Estimated by a model fitted to DFT

At the ML-HSE06 level, Cr interstitial migration in C (carbon) (Fd-3m, no. 227) (diamond-cubic, q=0) shows a migration barrier of 2.57 eV.